According to ML-HSE06+SOC, a Ga0.0625In0.9375As/AlSb0.5As0.5 heterostructure on a (110) GaSb substrate (remark: this method failed a lab check) has a valence band step from AlAs0.5Sb0.5 to In0.9375Ga0.0625As of -0.01 eV.

At the ML-HSE06+SOC level, a Sn0.0625Ge0.9375/Ge0.03125Si0.96875 heterostructure on a (110) Ge substrate (remark: this method failed a lab check) shows a valence band step from Si0.96875Ge0.03125 to Ge0.9375Sn0.0625 of 0.69 eV.

At the ML-HSE06+SOC level, a Ga0.25Al0.75As/Ga0.625Al0.375P heterostructure on a (001) GaAs0.0625P0.9375 substrate (remark: this method failed a lab check) shows a valence band step from Al0.375Ga0.625P to Al0.75Ga0.25As of 0.49 eV.

At the ML-HSE06+SOC level, an Al0.625Ga0.375As0.5Sb0.5/Al0.0625Ga0.9375As0.8125Sb0.1875 heterostructure on a (001) InP substrate (remark: this method failed a lab check) shows a valence band step from Al0.0625Ga0.9375As0.8125Sb0.1875 to Al0.625Ga0.375As0.5Sb0.5 of -0.15 eV.

According to ML-HSE06+SOC, a Ga0.5In0.5Sb/InP0.125As0.875 heterostructure on a (001) InP substrate (remark: this method failed a lab check) has a valence band step from InAs0.875P0.125 to In0.5Ga0.5Sb of 0.95 eV.

According to ML-HSE06+SOC, GaAs0.625P0.375/GaP on GaAs(001) (remark: this method failed a lab check) has a valence band step from GaP to GaAs0.625P0.375 of 0.17 eV.

According to ML-HSE06+SOC, a Ga0.6875In0.3125As/In0.25Al0.6875Ga0.0625As heterostructure on a (001) InP substrate (remark: this method failed a lab check) has a valence band step from In0.25Al0.6875Ga0.0625As to In0.3125Ga0.6875As of 0.36 eV.

According to ML-HSE06+SOC, Cd0.0625Mg0.9375S/Zn0.5625Mg0.4375S0.25Se0.75 on GaAs(110) (remark: this method failed a lab check) has a valence band step from Zn0.5625Mg0.4375S0.25Se0.75 to Cd0.0625Mg0.9375S of -1.08 eV.

According to ML-HSE06+SOC, an InP/MgTe0.125Se0.875 heterostructure on a (001) InP substrate (remark: this method failed a lab check) has a valence band step from MgSe0.875Te0.125 to InP of 0.85 eV.

According to ML-HSE06+SOC, InAs0.5625P0.4375/GaP on InP(001) (remark: this method failed a lab check) has a valence band step from GaP to InAs0.5625P0.4375 of -0.02 eV.

According to ML-HSE06+SOC, a Ga0.6875Al0.3125N/Mg0.375Cd0.25Zn0.375O heterostructure on a (0001) Al0.625Ga0.375N substrate (remark: this method failed a lab check) has a valence band step from Mg0.375Cd0.25Zn0.375O to Al0.3125Ga0.6875N of -0.10 eV.

According to ML-HSE06+SOC, Zn0.0625Cd0.9375Se/GaP on GaAs0.8125P0.1875(001) (remark: this method failed a lab check) has a valence band step from GaP to Zn0.0625Cd0.9375Se of -0.21 eV.